ML-DFT-r2SCAN gives CoO$_2$F (space group #9) a F$_{vib}$ including zero-point energy at 50 K of 69.6 meV per atom. ML-r²SCAN+rVV10 gives WV$_3$Te$_4$S$_4$ (space group #187) a F$_{vib}$ including zero-point energy at 50 K of 39.3 meV per atom. ML-r²SCAN+rVV10 predicts that In$_2$Si$_3$Sn$_3$F$_{26}$ (space group #8) has a F$_{vib}$ including zero-point energy at 50 K of 60.4 meV per atom. ML-r²SCAN+U predicts that cobalt iron fluoride (CoFeF$_6$) (space group #175) has a F$_{vib}$ including zero-point energy at 50 K of 54.7 meV per atom. ML-DFT-r2SCAN gives tantalum arsenide (Ta$_3$As) (space group #86) a F$_{vib}$ including zero-point energy at 50 K of 28.2 meV per atom. ML-DFT-r2SCAN gives hafnium zirconium iridium arsenide (HfZrIr$_2$As$_2$) (space group #6) a F$_{vib}$ including zero-point energy at 50 K of 29.0 meV per atom. ML-r²SCAN+rVV10 predicts that germanium ditelluride (GeTe$_2$) (space group #137) has a F$_{vib}$ including zero-point energy at 50 K of 20.1 meV per atom. ML-r²SCAN+rVV10 predicts that PbS2O6F2 (space group P21/c) has a F$_{vib}$ including zero-point energy at 50 K of 85.6 meV per atom. ML-DFT-r2SCAN gives HgTeS$_3$ (space group #2) a F$_{vib}$ including zero-point energy at 50 K of 29.0 meV per atom. ML-r²SCAN+U predicts that CaNiO2 (space group Cmcm) has a F$_{vib}$ including zero-point energy at 50 K of 61.8 meV per atom. ML-DFT-r2SCAN predicts that hafnium aluminum nitride (Hf$_2$AlN) (space group #194) has a F$_{vib}$ including zero-point energy at 50 K of 48.9 meV per atom. ML-DFT-r2SCAN predicts that radium aluminum fluoride (Ra$_3$AlF$_9$) (space group #62) has a F$_{vib}$ including zero-point energy at 50 K of 43.6 meV per atom.